Approximate values from a learned model for possibly hypothetical materials (not simulated directly).

crystal & space group & method & optical dielectric constant \\
\hline
Er$_{2}$O$_{4}$SeSi & C2/m & ML-r2SCAN meta-GGA & 4.66 \\
AlB$_{3}$CaO$_{8}$Zn & Cmme & ML-HSE06 hybrid DFT & 3.07 \\